Estimates, from a fitted model

For each compound: ML-estimated lattice constant c [Å]; ML-estimated Debye temperature [kelvin]
TeH$_8$C$_4$I$_4$ (space group #114) 8.00 140
Al$_2$Zn$_2$Te$_2$Se$_3$ (space group #164) 15.19 214
ErAl$_{8.61}$Fe$_{3.39}$ (space group #139) 6.25 511
Rb$_3$NaSiO$_4$ (space group #88) 9.12 269